Crystal; Space group; Method; Predicted band gap [eV]
triclinic Au5 La1 S4; P1̄, triclinic; ML-HSE06; 1.60